LiZnCr(AsO4)2(O2) [P-1, triclinic] by ML-r2SCAN+U -> mh 6.3 m₀
PbTiGeO6 [P2_1/c, monoclinic] by ML-r²SCAN -> mh 2.98 m₀
Au2In2SeS3 [C2, monoclinic] by ML-r2SCAN+rVV10 -> mh 0.89 m₀
Ni2CoNb2O8 [Cmce, orthorhombic] by ML-r2SCAN+U -> mh 6.5 m₀
C12H16OSe2 [P-1, triclinic] by ML-r2SCAN+rVV10 -> mh 5.6 m₀
MgHg7Se8 [F-43m] by ML-r²SCAN -> mh 0.79 m₀
CeLaO3 [Cm, monoclinic] by ML-r²SCAN -> mh 23.4 m₀
Rb8LiMg8Ag7S16 [P3, trigonal] by ML-r2SCAN+rVV10 -> mh 1.90 m₀
CoMnAl2O6 [R3, rhombohedral] by ML-r2SCAN+U -> mh 6.5 m₀
NaCu2BP2O8(OH)2 [C2/c] by ML-r²SCAN -> mh 10.4 m₀
TmY3Sc4O12 [Pm] by ML-r²SCAN -> mh 2.08 m₀
Ba14Sb5HBr2N3Cl [P-3m1, trigonal] by ML-r2SCAN+rVV10 -> mh 0.85 m₀